Machine-learning estimates, not calculations

- ZrO2, Bi_i in the +1 charge state, monoclinic: surrogate r2SCAN migration barrier 2.12 eV
- zinc-blende AlAs, vacancy-assisted Cd on Al sites (with V_Al), q = -4: ML-r2SCAN hopping barrier for long-range diffusion 1.9 eV